Estimated by a model fitted to DFT

Within ML-estimated HSE06, the Cl_i-Zn_i complex in wurtzite ZnO (remark: shallow levels aren't counted) is found to have a E(+3/+1) − E_VBM of 2.2 eV.
Substitutional B on the In sublattice paired with Sn substituting for Zn in InGaZnO4 (P2/m) (an ordered alloy) was studied in surrogate HSE06 (remark: shallow levels aren't counted), where its +1/0 level, VBM-referenced equals 2.92 eV.
Within ML-predicted HSE06, Sc on Cd's site next to a vacancy of Cd in zinc-blende CdTe (remark: shallow levels aren't counted) is found to have a transition level above valence band (+1/-1) of 0.33 eV.
The Sr_Ga-V_Ga pair in hexagonal GaN was studied in ML-predicted HSE06 (remark: shallow levels aren't counted), where its ε(+2/+1) − E_V equals 0.35 eV.
Within estimated HSE06, the nearest-neighbour configuration of substitutional O on the Hf site and a single Cu interstitial in m-HfO2 (remark: shallow levels aren't counted) is found to have an energy of the -1/-2 transition above the valence band top of 4.01 eV.
B substituting for Si paired with substitutional Sb on the C sublattice in beta-SiC was studied in estimated HSE06 (remark: shallow levels aren't counted), where its +1/0 thermodynamic level (from VBM) equals 0.26 eV.
The V_Ga-C_i complex in monoclinic Ga2O3 was studied in surrogate HSE06 (remark: shallow levels aren't counted), where its transition level for +1/0 relative to the VBM equals 1.57 eV.
Within estimated HSE06, Pd at a Si site beside substitutional Be on the Si sublattice in diamond cubic Si (Fd-3m) (remark: shallow levels aren't counted) is found to have a position of the 0/-1 level above the VBM of 0.77 eV.
Within surrogate HSE06, O on N's site next to interstitial Ni in wurtzite AlN (remark: shallow levels aren't counted) is found to have a 0/-1 level, VBM-referenced of 5.04 eV.
Cu at a Si site paired with a Re atom occupying a Si site in alpha-quartz SiO2 (P3221) was studied in surrogate HSE06 (remark: shallow levels aren't counted), where its thermodynamic charge transition level (-1/-2) from the valence band equals 4.59 eV.
The H interstitial directly beside a single S atom replacing O in rutile GeO2 was studied in surrogate HSE06 (remark: shallow levels aren't counted), where its thermodynamic charge transition level (+5/+3) from the valence band equals 0.25 eV.
Within ML-HSE06, an As_Mo substitution paired with P on the Mo site in bulk 2H-MoS2 (remark: shallow levels aren't counted) is found to have a -1/-2 level relative to the VBM of 0.76 eV.
As on Al's site next to a vacancy of O in rhombohedral LaAlO3 was studied in ML-estimated HSE06 (remark: shallow levels aren't counted), where its transition level above valence band (+2/+1) equals 3.68 eV.
I on O's site next to interstitial Cu in A-type La2O3 was studied in estimated HSE06 (remark: shallow levels aren't counted), where its transition level above valence band (0/-2) equals 4.79 eV.
Within ML-predicted HSE06, Cl substituting for O next to a single S atom replacing O in baddeleyite (ZrO2) (remark: shallow levels aren't counted) is found to have a transition level above valence band (+5/+3) of 1.31 eV.
Te on N's site next to a vacancy of N in beta-Si3N4 was studied in ML-predicted HSE06 (remark: shallow levels aren't counted), where its transition level above valence band (0/-1) equals 4.38 eV.